Machine-learning estimates for known or invented materials.

Calculations on Zn$_{16}$TeSe$_{12}$O$_3$ (P1) with ML-HSE06+D3 yield a formation enthalpy of -0.87 eV atom⁻¹. Calculations on Cu$_5$FeTaO$_5$F$_8$ (P-1) with ML-HSE06 yield a predicted energy band gap of 3.49 eV. Calculations on Ir$_3$VTi$_4$ (P4/mmm) with ML-r2SCAN yield a bulk modulus of 212 GPa. With ML-r2SCAN, we obtain for Sc dissolved in Pt at 600 K an intergranular segregation free energy of -0.15 eV. Calculations on Ba and Si on each other's sites in BaSiO3 (P21/c) (charge: 0) with ML-r2SCAN yield a defect formation energy E$_{form}$ of a closely spaced antisite pair of 6.43 eV. Calculations on Mo$_6$IrO$_{20}$ (P-1) with ML-r2SCAN (remark: without LO-TO splitting) yield a highest Γ-point phonon frequency of 995 cm-1. Calculations on crystalline Zn3TiN4 on amorphous ZrO2 with 4.5 O/nm² between them with ML-r2SCAN (remark: a learned potential made the glass) yield an unrelaxed interfacial separation energy per unit area of 3.62 J m⁻². With ML-r2SCAN, we obtain for CuOs$_2$Si$_3$ (P-3m1) a bulk modulus of 235 GPa.